formula, theory, electron barrier [eV]
film of Rh(111) on La-ended La2SiO5(010), ML-r²SCAN+rVV10 with HSE06 band edges, 2.9
film of Zr(0001) on NaF(001), ML-r²SCAN+rVV10 with HSE06 band edges, 2.1
film of Ni(001) on Li2CO3(001), ML-r²SCAN+rVV10 with HSE06 band edges, 3.7
film of CuZn(110) on CaWO4(112), ML-r²SCAN+rVV10 with HSE06 band edges, 1.3
film of Sb(0001) on KTaO3(110), ML-r²SCAN+rVV10 with HSE06 band edges, -0.1
film of Au(111) on CaF2(110), ML-r²SCAN+rVV10 with HSE06 band edges, 5.5
film of Fe(110) on CaZrO3(001), ML-r²SCAN+rVV10 with HSE06 band edges, 1.4
film of Na(110) on baddeleyite-type ZrO2(−111), ML-r²SCAN+rVV10 with HSE06 band edges, 0.5
film of Mo(110) on YVO4(100), ML-r²SCAN+rVV10 with HSE06 band edges, 0.4
Al3Sc(111) on MgWO4(010) (wolframite structure), ML-r²SCAN+rVV10 with HSE06 band edges, 0.5
film of Sb(0001) on BaWO4(001), ML-r²SCAN+rVV10 with HSE06 band edges, 2.6
film of Os(0001) on Sr-ended SrSnO3(010), ML-r²SCAN+rVV10 with HSE06 band edges, 0.5
film of NiAl(110) on LaInO3(100), ML-r²SCAN+rVV10 with HSE06 band edges, 1.2
film of Zn(0001) on LaPO4(001), ML-r²SCAN+rVV10 with HSE06 band edges, 3.0
film of TiAl(101) on ZrSiO4(101), ML-r²SCAN+rVV10 with HSE06 band edges, 2.0
Zn(0001) on SrHfO3(001) (orthorhombic perovskite structure), ML-r²SCAN+rVV10 with HSE06 band edges, 2.0